Values estimated by a neural network for materials that may not exist

With an ML model of a dielectric-dependent hybrid + spin-orbit coupling, we obtain for the PbHf$_x$Sn$_{1-x}$O$_3$ (x = 0.75)/AgTaO$_3$ heterojunction on a (001) SrSnO$_3$ substrate (remark: this method failed a lab check) an E$_c$(second layer) - E$_c$(first layer) of -0.3 eV.
Calculations on orthorhombic Ac$_2$BiSe$_5$ (space group No. 55) with ML-r2SCAN+rVV10 yield a plasma frequency of 2.0 eV.
Calculations on a RbPrSe$_2$(0001)/MoSe$_2$(0001) junction with ML-r2SCAN+rVV10 with HSE06 band edges (remark: 4f levels left out) yield an E$_v$(film) - E$_v$(substrate) of 1.0 eV.
Calculations on a solid solution of magnesium in tungsten at a temperature of 650 K with ML-DFT-r2SCAN yield a ΔG$_{seg}$ (bulk → GB) of -0.8 eV.